Compound; Space group; Method; O adsorption energy (HSE06) [eV]
InSb2S3(0001) slab; P-3m1; an ML model of the study of adsorption in HSE06 (starting from r²SCAN+rVV10's structures); 2.21